a film of Sc(0001) on NaF(110) (rock salt structure) was studied in ML-r2SCAN+rVV10 (remark: this method failed a lab check), where its reversible work per unit area to separate the interface into two free surfaces equals 1.08 J/m^2. amorphous Se14Ge18S68 was studied in ML-r2SCAN+D3 (remark: a learned potential made the glass), where its energy of formation per atom equals -0.12 eV per atom.